Estimates for ideal, clean interfaces

Formula  Method  Remark  Work of separation W_sep [J m⁻²]
P4/mmm TaRu(110) on Ibam SiS2(010)  estimated r2SCAN+rVV10  this method failed a lab check: work of separation  2.27
Fm-3m Ir(100) on top of P2/c ZnWO4(110)  estimated r2SCAN+rVV10  this method failed a lab check: work of separation  1.93
P4/nmm InBi(001) on P63/mmc Ru(10-11)  estimated r2SCAN+rVV10  -  2.41
Fd-3m LaNi2(111) on top of P-3m1 MgBr2(0001)  estimated r2SCAN+rVV10  this method failed a lab check: work of separation  0.38